Machine-learning estimates, not calculations

At the ML-predicted r2SCAN level, S migration by the vacancy mechanism in SiC [P63mc] (4H, on C's site, paired with a vacancy of C, charge 0) shows an activation energy for migration of 4.21 eV.

At the ML-estimated r2SCAN level, Mn atom at an interstitial site with charge +1 in rutile GeO2 shows a migration energy of 0.51 eV.

At the ML-estimated r2SCAN level, Mn migration by the interstitial mechanism in Ga2O3 [C2/m] (β-phase, charge 0) shows an energy barrier for diffusion (excluding formation) of 0.11 eV.